trigonal Sb<sub>2</sub>Te(0001)/hexagonal AlN(0001)A by ML-r2SCAN+rVV10 with HSE06 band edges (remark: this method failed a lab check) => electron barrier height 2.19 eV
tetragonal Nb<sub>5</sub>Se<sub>4</sub>(100)/cubic BaO(100) by ML-r2SCAN+rVV10 with HSE06 band edges (remark: this method failed a lab check) => electron barrier height 1.81 eV
cubic ScPt<sub>3</sub>(100)/cubic RbI(100) by ML-r2SCAN+rVV10 with HSE06 band edges (remark: this method failed a lab check) => electron barrier height 1.87 eV
bcc Na(110)/orthorhombic As<sub>2</sub>SO<sub>6</sub>(001) by ML-r2SCAN+rVV10 with HSE06 band edges (remark: this method failed a lab check) => electron barrier height 1.71 eV
orthorhombic Pt<sub>2</sub>Ge<sub>3</sub>(100)/tetragonal Ga<sub>2</sub>AsP(100) [zincblende (110)] by ML-r2SCAN+rVV10 with HSE06 band edges (remark: this method failed a lab check) => electron barrier height 1.22 eV
orthorhombic LaCrO3(110) covered by tetragonal HfSiS(001) by ML-r2SCAN+rVV10 with HSE06 band edges (remark: this method failed a lab check) => electron barrier height 2.18 eV
B2 VTc(100)/ε-GaSe(0001) by ML-r2SCAN+rVV10 with HSE06 band edges (remark: this method failed a lab check) => electron barrier height 1.01 eV
orthorhombic ScGe(001)/cuprite Cu<sub>2</sub>O(111) by ML-r2SCAN+rVV10 with HSE06 band edges (remark: this method failed a lab check) => electron barrier height 0.64 eV
cubic TbHg(110)/orthorhombic BaSiN<sub>2</sub>(010) by ML-r2SCAN+rVV10 with HSE06 band edges (remark: this method failed a lab check; 4f levels left out) => electron barrier height 2.43 eV
cubic RhSi(110)/BeSiAs<sub>2</sub>(110) [I-42d] by ML-r2SCAN+rVV10 with HSE06 band edges (remark: this method failed a lab check) => electron barrier height 1.03 eV
hexagonal Y<sub>5</sub>Ge<sub>3</sub>(0001)/cubic CaF<sub>2</sub>(111) by ML-r2SCAN+rVV10 with HSE06 band edges (remark: this method failed a lab check) => electron barrier height 1.73 eV
P63/mcm Zr5Al3C(10-10) on F-43m ZnS(100) by ML-r2SCAN+rVV10 with HSE06 band edges (remark: this method failed a lab check) => electron barrier height 1.36 eV
cubic TaC(100)/orthorhombic AlGaN<sub>2</sub>(110) [wurtzite (10-10)], coincidence cell 2 by ML-r2SCAN+rVV10 with HSE06 band edges (remark: this method failed a lab check) => electron barrier height 1.85 eV
Pm-3m VRh3(110) on P63mc CdSe(10-10) by ML-r2SCAN+rVV10 with HSE06 band edges (remark: this method failed a lab check) => electron barrier height 0.05 eV
cubic ScPt<sub>3</sub>(110)/olivine-type BeAl<sub>2</sub>O<sub>4</sub>(100) by ML-r2SCAN+rVV10 with HSE06 band edges (remark: this method failed a lab check) => electron barrier height 4.89 eV
orthorhombic BaAg<sub>2</sub>(011)/triclinic HfZrO<sub>4</sub>(001) [baddeleyite (001)] by ML-r2SCAN+rVV10 with HSE06 band edges (remark: this method failed a lab check) => electron barrier height 0.77 eV
hexagonal MoC(10-10)/cubic PbSe(100) by ML-r2SCAN+rVV10 with HSE06 band edges (remark: this method failed a lab check) => electron barrier height 0.06 eV
cubic AuZn(110)/cubic AlSb(110) by ML-r2SCAN+rVV10 with HSE06 band edges (remark: this method failed a lab check) => electron barrier height 0.98 eV
trigonal HfTe<sub>2</sub>(0001)/rhombohedral Sb<sub>2</sub>Te<sub>2</sub>Se(0001) by ML-r2SCAN+rVV10 with HSE06 band edges (remark: this method failed a lab check) => electron barrier height 0.17 eV
B2 TiRe(111)/orthorhombic CaTiO<sub>3</sub>(010) by ML-r2SCAN+rVV10 with HSE06 band edges (remark: this method failed a lab check) => electron barrier height 0.54 eV
α-Al(111)/cubic SrSe(100) by ML-r2SCAN+rVV10 with HSE06 band edges (remark: this method failed a lab check) => electron barrier height 0.98 eV
hexagonal Co(0001)/hexagonal Si<sub>3</sub>N<sub>4</sub>(0001) by ML-r2SCAN+rVV10 with HSE06 band edges (remark: this method failed a lab check) => electron barrier height 4.17 eV
cubic Pd<sub>3</sub>Sn(111)/hexagonal BeO(0001)A by ML-r2SCAN+rVV10 with HSE06 band edges (remark: this method failed a lab check) => electron barrier height 5.42 eV
cubic YH<sub>2</sub>(111)/cubic BP(100) by ML-r2SCAN+rVV10 with HSE06 band edges (remark: this method failed a lab check) => electron barrier height 1.07 eV
Im-3m Mo(100) on I41/a SrMoO4(101) by ML-r2SCAN+rVV10 with HSE06 band edges (remark: this method failed a lab check) => electron barrier height 0.48 eV
bcc V(100)/monoclinic CuNbO<sub>3</sub>(021) by ML-r2SCAN+rVV10 with HSE06 band edges (remark: this method failed a lab check) => electron barrier height 0.48 eV
Fm-3m HfC(100) on Fm-3m PbSe(111), fit 3 by ML-r2SCAN+rVV10 with HSE06 band edges (remark: this method failed a lab check) => electron barrier height 0.11 eV
fcc Pd(111)/rock-salt CdO(100) by ML-r2SCAN+rVV10 with HSE06 band edges (remark: this method failed a lab check) => electron barrier height -0.66 eV
δ-Ni<sub>2</sub>Si(001)/rhombohedral Ba<sub>3</sub>As<sub>2</sub>O<sub>8</sub>(01-12) by ML-r2SCAN+rVV10 with HSE06 band edges (remark: this method failed a lab check) => electron barrier height 1.84 eV
hexagonal MnSb(10-10)/rhombohedral Bi<sub>2</sub>Se<sub>3</sub>(0001) by ML-r2SCAN+rVV10 with HSE06 band edges (remark: this method failed a lab check) => electron barrier height -0.79 eV
orthorhombic Co<sub>2</sub>Si(101)/trigonal Ge<sub>2</sub>Sb<sub>2</sub>Te<sub>5</sub>(0001) by ML-r2SCAN+rVV10 with HSE06 band edges (remark: this method failed a lab check) => electron barrier height 0.09 eV
orthorhombic Pd<sub>7</sub>Se<sub>4</sub>(110)/tetragonal ZrO<sub>2</sub>(101) by ML-r2SCAN+rVV10 with HSE06 band edges (remark: this method failed a lab check) => electron barrier height 2.25 eV